Estimated by a model fitted to DFT

ML-r2SCAN predicts that vacancy-mediated Cl diffusion in SiC (P63mc) (4H, on C's site, paired with a vacancy of C, charge -1) has a hopping barrier for long-range diffusion of 3.74 eV.
ML-HSE06 predicts that the Mg_Hf-K_i complex in monoclinic HfO2 has a complex binding energy with E_F at the host's own trapped hole's level of 0.19 eV.